| formula | symmetry | method | CBM effective mass [m0] |
|---|---|---|---|
| Ti4Mn2Sn2O11 | I41/a | ML-r²SCAN+U | 3.6 |
| Fe4KH3N2O4 | C2/m, No. 12 | ML-r²SCAN+rVV10 | 5.2 |
| In3As3Se2S3 | C2, No. 5 | ML-r²SCAN | 0.34 |
| calcium yttrium gold sulfide CaYAuS3 | Cmcm, No. 63 | ML-r²SCAN | 0.64 |
| rubidium potassium indium bromide RbK2InBr6 | R3, No. 146 | ML-r²SCAN+rVV10 | 0.84 |
| sodium lead hafnium selenide Na2Pb3HfSe6 | C2/m, No. 12 | ML-r²SCAN+rVV10 | 0.68 |
| Bi3In2MnAs2O12 | Cmcm, No. 63 | ML-r²SCAN+U | 1.52 |
| InGe2VO8 | I-4m2, No. 119 | ML-r²SCAN | 3.6 |
| Al5O3N3 | Pmm2, No. 25 | ML-r²SCAN | 0.42 |
| barium lanthanum chromium oxide BaLa2CrO5 | P21, No. 4 | ML-r²SCAN+U | 1.64 |
| PdLa2SiO6 | P21/c, No. 14 | ML-r²SCAN | 3.3 |
| MnSi4P5 | P1, No. 1 | ML-r²SCAN | 0.83 |
| calcium vanadium oxide CaV2O6 | C2/m, No. 12 | ML-r²SCAN | 4.7 |
| RbScGe2Mo3O15 | P21/m, No. 11 | ML-r²SCAN+rVV10 | 3.9 |
| Cr2Sr6Na2ON8 | P-1, No. 2 | ML-r²SCAN | 2.01 |
| calcium cerium oxide Ca2CeO4 | Pbam, No. 55 | ML-r²SCAN | 34 |
| calcium lead titanium oxide Ca2PbTiO6 | P21/c, No. 14 | ML-r²SCAN, without spin-orbit coupling, over all directions | 0.76 |
| potassium sodium indium sulfide K4NaInS4 | P-1, No. 2 | ML-r²SCAN+rVV10 | 0.38 |
| potassium lithium protactinium sulfide K3LiPa2S6 | C2/m, No. 12 | ML-r²SCAN+rVV10 | 10.0 |
| lithium silver vanadium oxide LiAg2VO4 | C2221, No. 20 | ML-r²SCAN | 1.86 |
| NiNbSbO6 | P42nm | ML-r²SCAN+U | 1.47 |
| Li4Ti3S8 | C2/c | ML-r²SCAN | 1.28 |
| cesium sodium ruthenium fluoride Cs2NaRu3F12 | P-1, No. 2 | ML-r²SCAN+U | 31 |
| Be3MgBa2Ge6As12 | I-4, No. 82 | ML-r²SCAN+rVV10 | 0.32 |